ML-r2SCAN gives a-Y0.51Si0.49O1.745 (remark: a learned potential made the glass) an E_form of -3.4 eV/atom. ML-r2SCAN+D3 gives a-Ga0.04Si0.37Te0.15S0.44 (remark: a learned potential made the glass) an E_form of -0.4 eV/atom. ML-r2SCAN gives amorphous Si80Al16Y4 oxide (remark: a learned potential made the glass) an E_form of -3.0 eV/atom. ML-r2SCAN predicts that a-SiYTaOxNy (Si:Y:Ta = 53:40:7, O:N = 85:15) (remark: a learned potential made the glass) has an E_form of -3.0 eV/atom. ML-r2SCAN predicts that amorphous Si38La32Sr30 oxide (remark: a learned potential made the glass) has an E_form of -3.3 eV/atom. ML-r2SCAN predicts that amorphous Si94Ti6 oxynitride with 26% N (remark: a learned potential made the glass) has an E_form of -2.3 eV/atom. ML-r2SCAN predicts that a-SiTaAlOxNy (Si:Ta:Al = 85:11:4, O:N = 66:34) (remark: a learned potential made the glass) has an E_form of -2.2 eV/atom. ML-r2SCAN gives a-MgGaTiOxNy (Mg:Ga:Ti = 52:42:6, O:N = 75:25) (remark: a learned potential made the glass) an E_form of -2.1 eV/atom. ML-r2SCAN+D3 gives amorphous Si19Sb21Se60 (remark: a learned potential made the glass) an E_form of -0.3 eV/atom. ML-r2SCAN predicts that amorphous Si62Sr19Ta11Ti8 oxynitride with 23% N (remark: a learned potential made the glass) has an E_form of -2.6 eV/atom. ML-r2SCAN predicts that a-Al0.57Mg0.24Si0.13La0.06O1.445 (remark: a learned potential made the glass) has an E_form of -3.1 eV/atom. ML-r2SCAN predicts that a-Mg0.7Al0.17Si0.09Ti0.04O1.215 (remark: a learned potential made the glass) has an E_form of -2.9 eV/atom.